# Values estimated by a neural network for possibly hypothetical materials

Ag3CuY4Te8 (space group P-4, tetragonal); ML-r²SCAN+rVV10 and r²SCAN; electron polaron mass: 0.6 m_e
Y2BiScO6 (space group P-1, triclinic); ML-r²SCAN; electron polaron mass: 2.2 m_e
BaMgZn2O2Te2 (space group P3m1, trigonal); ML-r²SCAN; electron polaron mass: 0.23 m_e
cesium sulfide (space group Fm-3m, cubic); ML-r²SCAN; electron polaron mass: 0.6 m_e
Ba4Hf3O10 (space group I4/mmm, tetragonal); ML-r²SCAN; electron polaron mass: 1.2 m_e
Hg2ZnS3 (space group Cc); ML-r²SCAN+rVV10 and r²SCAN; electron polaron mass: 0.08 m_e
LiIn2AgSe2S2 (space group Cc, monoclinic); ML-r²SCAN+rVV10 and r²SCAN; electron polaron mass: 0.19 m_e
BaSnB2S6 (space group P1); ML-r²SCAN; electron polaron mass: 1.9 m_e